Neural-network predictions for possibly hypothetical materials (not calculations).

Formula & Symmetry & Method & ω$_p$,min [eV] \\
\hline
monoclinic Pt$_2$Pd$_2$Ni$_{16}$HoDy & #12 & ML-r²SCAN & 3.11 \\
hexagonal PtFe$_3$Ni$_2$ & #194 & ML-r²SCAN & 5.06 \\
tetragonal In$_3$Co$_{12}$Sn & #123 & ML-r²SCAN & 4.23 \\
monoclinic NCo$_2$Cu & #12 & ML-r²SCAN & 1.83 \\
tetragonal Sn$_2$La$_3$ & #127 & ML-r²SCAN & 1.53 \\
triclinic Au$_2$Mo$_{12}$V$_9$Mn$_{12}$Zr$_4$ & #1 & ML-r²SCAN & 1.51 \\
orthorhombic V$_2$YB$_4$ & #71 & ML-r²SCAN & 2.62 \\
tetragonal AgTc$_5$LaBa$_3$ & #123 & ML-r²SCAN & 1.28 \\
tetragonal Sn$_6$GaLa & #123 & ML-r²SCAN & 4.88 \\
CrNi2Rh & I-4m2 & ML-r²SCAN & 4.02 \\
Ca15Ge2B & Cm & ML-r²SCAN & 1.32 \\
monoclinic Pd$_7$Ba$_3$As$_4$ & #12 & ML-r²SCAN & 1.78 \\
hexagonal Ag$_{10}$Zn$_2$Mg$_{21}$Ca$_{12}$ & #174 & ML-r²SCAN & 3.14 \\
tetragonal SnPdCu$_2$Se$_4$ & #121 & ML-r²SCAN & 2.87 \\
tetragonal Sr$_{16}$Co$_3$Zn$_4$ & #123 & ML-r²SCAN & 1.28 \\
hexagonal PtLa$_2$Si$_3$ & #191 & ML-r²SCAN & 2.79 \\
tetragonal MoTm$_8$Y$_6$N$_7$ & #95 & ML-r2SCAN+rVV10 & 1.16 \\
tetragonal Pd$_4$TaTi & #123 & ML-r²SCAN & 2.99 \\
monoclinic Pt$_8$B$_2$In & #12 & ML-r²SCAN & 3.91 \\
orthorhombic Mg$_{11}$Ni$_6$Sr$_5$ & #65 & ML-r²SCAN & 2.55 \\
monoclinic Sc$_5$MgN$_6$ & #12 & ML-r²SCAN & 3.05 \\
B1 Fe4 Sm1 & P6/mmm & ML-r²SCAN & 2.66 \\
Ca8Ga2Al & C2/m & ML-r²SCAN & 1.38 \\
orthorhombic Sn$_2$CaTe$_4$ & #63 & ML-r2SCAN+rVV10 & 0.52 \\
NiRhPt2 & P6/mmm & ML-r²SCAN & 5.48 \\
Sc16Cu7AgSb32 & R3m & ML-r²SCAN & 1.60 \\
KPdNpSe3 & Cmcm & ML-r2SCAN+rVV10 & 0.32 \\
orthorhombic In$_6$Cu$_6$Ca & #71 & ML-r²SCAN & 4.94 \\
orthorhombic AlMn$_4$Ti$_5$ & #47 & ML-r²SCAN & 1.95 \\
tetragonal Al$_4$Y$_3$MgBa$_2$ & #115 & ML-r²SCAN & 1.30 \\
orthorhombic Ag$_2$Ca$_2$Te & #71 & ML-r²SCAN & 1.96 \\
tetragonal In$_4$PdZr$_5$ & #123 & ML-r²SCAN & 2.45 \\